Compound  Symmetry  Method  Birefringence at 589 nm
C14H9RhN2O10  P-1, #2  ML-r²SCAN+rVV10 shifted to the HSE06 gap  0.65
Sr8As5I  P212121  ML-r²SCAN+rVV10 shifted to the HSE06 gap  0.085
AgZn2InS4  I-42m, #121  ML-r²SCAN shifted to the HSE06 gap  0.029
Ba2ScPuO6  Fm-3m, #225  ML-r²SCAN+U shifted to the HSE06 gap  0.0133
NaScO2  P-1, #2  ML-r²SCAN shifted to the HSE06 gap  0.094
Sr3AlSb3  Pnma, #62  an ML model of an independent-particle absorption spectrum (r²SCAN+rVV10, shifted to HSE06's gap)  0.238
Ca2NiMoO6  P21/c, #14  ML-r²SCAN+U shifted to the HSE06 gap  0.027
BaLa2MgS5  I4/mcm, #140  ML-r²SCAN shifted to the HSE06 gap  0.026
C4H6Cl6O3  C2/c, #15  ML-r²SCAN+rVV10 shifted to the HSE06 gap  0.084
FeZrNbO6  P42nm  ML-r²SCAN+U shifted to the HSE06 gap  0.106
Rb7GaP8O24  C2, #5  ML-r²SCAN shifted to the HSE06 gap  0.0130
Ca2Bi2O5  P21/c, #14  ML-r²SCAN shifted to the HSE06 gap  0.141
C2H4N3O4TaZn  Pca21, #29  ML-r²SCAN+rVV10 shifted to the HSE06 gap  0.084
Ti2Cu2PtO5  P-3c1, #165  ML-r²SCAN+U shifted to the HSE06 gap  0.58
Sr4S4O11  P1, #1  ML-r²SCAN shifted to the HSE06 gap  0.087
C6H14BrBiO3Zn  P-1, #2  ML-r²SCAN+rVV10 shifted to the HSE06 gap  0.076
Sr2Zn2As3PO14  P21/c, #14  ML-r²SCAN shifted to the HSE06 gap  0.0241
TiCO2F  P21/m, #11  ML-r²SCAN shifted to the HSE06 gap  0.36
ordered CoW0.5Mo0.5O3  C2/m, #12  ML-r²SCAN+U shifted to the HSE06 gap  0.27
C14H13BrO5  P-1, #2  ML-r²SCAN+rVV10 shifted to the HSE06 gap  0.52
ordered K1.75Rb0.25TiTeO6  Fm-3m, #225  ML-r²SCAN shifted to the HSE06 gap  0.0056
Ca3GeO5  P4/ncc, #130  ML-r²SCAN+rVV10 shifted to the HSE06 gap  0.0103
C10H12N2O2Se  P-1  ML-r²SCAN+rVV10 shifted to the HSE06 gap  0.48
YAcO2Se  I4mm, #107  ML-r²SCAN shifted to the HSE06 gap  0.130
La3YS6  Pnnm, #58  ML-r²SCAN shifted to the HSE06 gap  0.054
Na5GdCl8  Cmmm, #65  ML-r²SCAN shifted to the HSE06 gap  0.0092
InAsTe  Pca21, #29  ML-r²SCAN shifted to the HSE06 gap  0.63
Sr2V3Si3Bi4O20  P-1, #2  ML-r²SCAN shifted to the HSE06 gap  0.162
Rb3TcH8  I-42m  ML-r²SCAN shifted to the HSE06 gap  0.0209
C32H16Cl2GeO8  P-1  ML-r²SCAN+rVV10 shifted to the HSE06 gap  0.49
ordered NO2Cl0.5Br2.5  P-1, #2  ML-r²SCAN+rVV10 shifted to the HSE06 gap  1.02
Mg2W4O9  P-3c1  ML-r²SCAN+U shifted to the HSE06 gap  0.63